Surrogate-model predictions

ML-HSE06 gives a nearest-neighbor pair of Ta at a Zr site and P on the O site in monoclinic ZrO2 a binding energy in the neutral charge state of 2.83 eV.
ML-predicted HSE06 predicts that a Mn_Al substitution paired with a Cl interstitial in rhombohedral LaAlO3 has a binding energy (positive if they attract) (Mn_Al(+1) + Cl_i(+1) → Mn_Al–Cl_i(+2)) of 0.48 eV.